Neural-network predictions for possibly hypothetical materials (not first-principles results).

With ML-r2SCAN+rVV10, we obtain for the Pd(110) (Fm3̄m)/Ba₂PbO₄(001) (I4/mmm) interface an interface dipole of 2.33 eV.
Calculations on Fm-3m Al(110) on Pnnm FeP2(101), fit 2 with ML-r2SCAN+rVV10 yield an interface dipole of -0.79 eV.
Calculations on P-421m BaSe3(101) on P42/nmc ZrO2(100), fit 2 with ML-r2SCAN+rVV10 yield an interface dipole of 0.28 eV.
With ML-r2SCAN+rVV10, we obtain for Pnma SrHfO3(010) on P63/mmc MoSe2(0001) an interface dipole of 0.17 eV.
Calculations on C2/m BiS2(10-1) on P63/m AcBr3(10-10) with ML-r2SCAN+rVV10 yield an interface dipole of -0.24 eV.
Calculations on the Cu(100) (Fm3̄m)/CoF₂(110) (P4₂/mnm) interface with ML-r2SCAN+rVV10 yield an interface dipole of -0.86 eV.
Calculations on Pbcn MgTe2O5(001) on I-4 ZnGa2Te4(100) with ML-r2SCAN+rVV10 yield an interface dipole of -0.20 eV.
Calculations on the KPrS₂(101̄4) (R3̄m)/SrCaSn(001) (Pnma) interface with ML-r2SCAN+rVV10 yield an interface dipole of -0.27 eV.
Calculations on the Nb₂B₃(010) (Cmcm)/ThCl₄(101) (I4₁/amd) interface with ML-r2SCAN+rVV10 yield an interface dipole of -0.37 eV.
Calculations on the Nb₂AlC(101̄0) (P6₃/mmc)/BaTiO₃(112̄0) (R3m) interface with ML-r2SCAN+rVV10 yield an interface dipole of 0.66 eV.
Calculations on the LiOH(001) (P4/nmm)/Ag₃PS₄(010) (Pmn2₁) interface with ML-r2SCAN+rVV10 yield an interface dipole of -0.70 eV.
Calculations on the SiC(111)B (F4̄3m)/AlP(110) (F4̄3m) interface with ML-r2SCAN+rVV10 yield an interface dipole of 0.55 eV.
With ML-r2SCAN+rVV10, we obtain for the MgBr₂(0001) (P3̄m1)/NdN(100) (Fm3̄m) interface an interface dipole of -0.29 eV.
With ML-r2SCAN+rVV10, we obtain for F-43m AlAs(110) on F-43m ZnTe(110) an interface dipole of 0.19 eV.
Calculations on P-4m2 CdZnTe2(100) [zincblende (110)] on P212121 BaSiO3(001), fit 2 with ML-r2SCAN+rVV10 yield an interface dipole of 1.55 eV.
Calculations on the NaYS₂(101̄4) (R3̄m)/LaCuO₂(011̄2) (R3̄m) interface with ML-r2SCAN+rVV10 yield an interface dipole of 0.76 eV.
Calculations on R-3 ZnGeO3(0001) on Pnma Sb2Se3(100) with ML-r2SCAN+rVV10 yield an interface dipole of 0.61 eV.
With ML-r2SCAN+rVV10, we obtain for Fm-3m CaF2(111) on P-4m2 AlInP2(100) [zincblende (110)] an interface dipole of -1.71 eV.
With ML-r2SCAN+rVV10, we obtain for the Re(0001) (P6₃/mmc)/AgScO₂(011̄2) (R3̄m) interface an interface dipole of 1.38 eV.
With ML-r2SCAN+rVV10, we obtain for the NbAs(103) (I4₁md)/PbO(100) (Pbcm) interface an interface dipole of 0.63 eV.
Calculations on Fm-3m MnO(100) on R-3m GaGeTe(0001) with ML-r2SCAN+rVV10 yield an interface dipole of -0.01 eV.
Calculations on the PdSb₂(100) (Pa3̄)/BaI₂(100) (Pnma) interface with ML-r2SCAN+rVV10 yield an interface dipole of -0.16 eV.
Calculations on the CuInSe₂(110) (I4̄2d)/TiO₂(100) (P4₂/mnm) interface, fit 2 with ML-r2SCAN+rVV10 yield an interface dipole of -0.40 eV.
Calculations on R-3m RbNdS2(10-14) on Ia-3 In2O3(100) with ML-r2SCAN+rVV10 yield an interface dipole of -0.73 eV.
Calculations on P63/mmc BaNiO3(11-20) on I41/amd BaCu2O2(001) with ML-r2SCAN+rVV10 yield an interface dipole of 0.95 eV.
With ML-r2SCAN+rVV10, we obtain for the FePt(001) (P4/mmm)/CdTe(110) (F4̄3m) interface an interface dipole of 0.37 eV.
With ML-r2SCAN+rVV10, we obtain for the BaF₂(110) (Fm3̄m)/Si₃N₄(101̄0) (P6₃/m) interface an interface dipole of -2.98 eV.
With ML-r2SCAN+rVV10, we obtain for the Xe(111) (Fm3̄m)/KCuO₂(010) (Cmcm) interface an interface dipole of 0.30 eV.
With ML-r2SCAN+rVV10, we obtain for Fm-3m CaF2(110) on I-42m Ag2ZnSnS4(001) an interface dipole of -0.82 eV.
With ML-r2SCAN+rVV10, we obtain for Cmce KO(110) on I-42d CuGaS2(110), fit 2 an interface dipole of -2.77 eV.
With ML-r2SCAN+rVV10, we obtain for P3121 Te(10-10) on F-43m GaP(111)B an interface dipole of -0.50 eV.
Calculations on the WN(0001) (P6̄m2)/KLaS₂(0001) (R3̄m) interface with ML-r2SCAN+rVV10 yield an interface dipole of 3.02 eV.